# A fitted model's guesses for real and hypothetical materials

ML-DFT-PBEsol run on Ni6NGa (P4/mmm), (111) surface finished: E_surf = 2.12 J/m^2
ML-DFT-r2SCAN run on Ca3InN3(0 1 0) (P21/c, #14) finished: E_surf = 1.07 J/m^2